At the ML-r²SCAN with hybrid band edges level, a-Ho0.8P0.2O1.7 in contact with GaN (remark: a learned potential made the glass; this method failed a lab check; 4f levels left out) shows a conduction band offset (Ho0.8P0.2O1.7 relative to GaN) of 2.26 eV. According to ML-r²SCAN with hybrid band edges, a-Pa0.6Ge0.4O2.3 in contact with Ge7Sn (remark: a learned potential made the glass; this method failed a lab check) has a conduction band offset (Pa0.6Ge0.4O2.3 relative to Ge7Sn) of 2.35 eV. At the ML-r²SCAN with hybrid band edges level, a-Nb2O5 in contact with 1L WSe2 (remark: a learned potential made the glass; this method failed a lab check) shows a conduction band offset (Nb2O5 relative to WSe2) of -0.52 eV. According to ML-r²SCAN with hybrid band edges, amorphous Hf2Y2O7 on InGaAs2 (remark: a learned potential made the glass; this method failed a lab check) has a conduction band offset (Hf2Y2O7 relative to InGaAs2) of 2.83 eV.